Estimated by a model fitted to DFT

| compound | method | remark | result |
|---|---|---|---|
| C15 HfMo2(111)/rhombohedral FeBO3(0001) | ML-r²SCAN+rVV10 | this method failed a lab check: work of separation | interface separation energy 3 J/m2 |
| tetragonal Hf5Te4(100)/fcc Au(111) | ML-r²SCAN+rVV10 | - | interface separation energy 1.51 J/m2 |
| tetragonal Hf2Si(101)/rhombohedral RbHoO2(10-14) | ML-r²SCAN+rVV10 | this method failed a lab check: work of separation | interface separation energy 1.49 J/m2 |
| hexagonal TaSi2(10-11)/cubic Cu3Au(100) | ML-r²SCAN+rVV10 | - | interface separation energy 3.41 J/m2 |
| rhombohedral ZnPtF6(01-12)/rhombohedral SrCN2(01-12) | ML-r²SCAN+rVV10 | - | interface separation energy 0.96 J/m2 |
| ZrN(001) with an Al3Sc(111) overlayer | ML-r²SCAN+rVV10 | this method has passed no lab check, and failed one on pairs that react | work of interfacial separation per unit area 1.83 J/m2 |
| orthorhombic Bi2O2S(110)/hexagonal WSe2(0001) | ML-r²SCAN+rVV10 | - | interface separation energy 0.3 J/m2 |
| cubic YZn(111)/antifluorite Rh2P(111) | ML-r²SCAN+rVV10 | - | interface separation energy 3.03 J/m2 |
| trigonal Ag2F(01-11)/half-Heusler TaRuSb(110) | ML-r²SCAN+rVV10 | this method failed a lab check: work of separation | interface separation energy 2.23 J/m2 |
| orthorhombic ScGe(001)/layered LiNbO2(0001) | ML-r²SCAN+rVV10 | this method failed a lab check: work of separation | interface separation energy 0.93 J/m2 |
| trigonal Sm2O2S(0001)/orthorhombic GeSe(100) | ML-r²SCAN+rVV10 | - | interface separation energy 0.51 J/m2 |
| C2/m CoGe(001) on Fm-3m HoS(100) | ML-r²SCAN+rVV10 | - | interface separation energy 2.35 J/m2 |
| orthorhombic InI(010)/rhombohedral CaCN2(01-12) | ML-r²SCAN+rVV10 | - | interface separation energy 0.33 J/m2 |
| CoAl(110) on HfO2(101) (tetragonal zirconia structure) | ML-r²SCAN+rVV10 | this method failed a lab check: a work of adhesion's change between two substrates | work of interfacial separation per unit area 1.28 J/m2 |
| CoAl(110) on ZrC(001) (rock salt structure) | ML-r²SCAN+rVV10 | this method has passed no lab check, and failed one on pairs that react | work of interfacial separation per unit area 2.58 J/m2 |
| Ba(110) on MoSi-ended Mo3Si(001) (A15 structure) | ML-r²SCAN+rVV10 | this method has passed no lab check, and failed one on pairs that react | work of interfacial separation per unit area 2.03 J/m2 |
| hexagonal Mg(10-11)/tetragonal GeO2(100) | ML-r²SCAN+rVV10 | this method failed a lab check: work of separation | interface separation energy 1.92 J/m2 |
| rock-salt ThP(100)/defect chalcopyrite ZnIn2Se4(100) | ML-r²SCAN+rVV10 | this method failed a lab check: work of separation | interface separation energy 1.04 J/m2 |
| hexagonal NiAs(10-10)/columbite MgNb2O6(010) | ML-r²SCAN+rVV10 | this method failed a lab check: work of separation | interface separation energy 0.47 J/m2 |
| Fm-3m Al(100) on P6/mmm SrAg5(0001) | ML-r²SCAN+rVV10 | - | interface separation energy 2.1 J/m2 |
| hexagonal MoN(10-10)/bcc Na(110) | ML-r²SCAN+rVV10 | - | interface separation energy 1.31 J/m2 |
| Y2O3(110) with an Ag(001) overlayer | ML-r²SCAN+rVV10 | this method failed a lab check: a work of adhesion's change between two substrates | work of interfacial separation per unit area 0.87 J/m2 |
| monoclinic Pt3Si(11-1)/cubic BaO(100) | ML-r²SCAN+rVV10 | this method failed a lab check: work of separation | interface separation energy 1.08 J/m2 |
| fcc Al(111)/rhombohedral Ni3Se2(10-11) | ML-r²SCAN+rVV10 | - | interface separation energy 1.48 J/m2 |